Machine-learning estimates:

ML-HSE06 gives substitutional As on the O site in MgO2 (space group Pa-3) (remark: further charges may be stable) a (0/-1) thermodynamic transition level above the valence band edge of 3.84 eV.
an ML model of the study of a defect (r2SCAN+rVV10, against HSE06's band edges) gives Au in an interstitial position in BiIn3S4 (space group Cc) (remark: further charges may be stable) a ΔH_f of the defect at E_F = E_VBM + E_g/2 in its most favorable growth limit of 0.37 eV.
an ML model of a dielectric-dependent hybrid + SOC predicts that the interface of PbZrO3 with Ba0.5Ca0.5Hf0.25Sn0.75O3, (001) orientation, at the in-plane lattice constant of PrScO3 (remark: this method failed a lab check) has a valence-band edge of PbZrO3 above that of Ba0.5Ca0.5Hf0.25Sn0.75O3 of 1.52 eV.
ML-r2SCAN+rVV10 gives the CaSe(100) (Fm-3m)/GdTaO4(001) (P2/c) interface (remark: this method failed a lab check) a work of separation per unit area of 0.82 J/m².
ML-r²SCAN gives a (411) slab of Au8Cu (space group I4/mmm) a surface energy of 0.99 J/m².
ML-HSE06 + SOC predicts that the interface of AlxGa1−xAs (x = 0.875) with MgS1−xSex (x = 0.5625), (001) orientation, at the in-plane lattice constant of GaSb (remark: this method failed a lab check) has a valence-band edge of Al0.875Ga0.125As above that of MgS0.4375Se0.5625 of 1.73 eV.
ML-r2SCAN+rVV10 predicts that Ag2AsBi4Pd (space group I-42m) has a bulk modulus B of 67 GPa.
ML-r²SCAN gives the arsenic–manganese anti-site defect pair in AsAtMnO2 (space group P21/m) (charge: 0) a close anti-site pair energy of 2.20 eV.
ML-r²SCAN predicts that a Pt3Zn/Cd2SeTe(001) Schottky junction has an interface energy of 0.77 J/m².
ML-RPBE predicts that a (010) slab of Na2O2STi (space group Cmcm) has an O adsorption energy (RPBE) of 2.31 eV.
ML-r²SCAN gives the dilute limit of Al doping in Zr (space group P63/mmc) a solution energy relative to the elemental solute of -0.83 eV.
ML-r²SCAN predicts that B32Cr4Sc9Y3 (space group R3m) has a bulk modulus B of 200 GPa.